Output of a DFT surrogate for known or invented materials (not calculations).

crystal; theory; interfacial energy γ [J/m^2]
AlAs(001) covered by NbCrN; ML-r2SCAN meta-GGA; 0.49
6H-SiC(0001) covered by GdSi; ML-r2SCAN meta-GGA; 1.95
GaAs(001) covered by ScCu2Ga; ML-r2SCAN meta-GGA; 0.11
InP(110) covered by LaSi; ML-r2SCAN meta-GGA; -0.78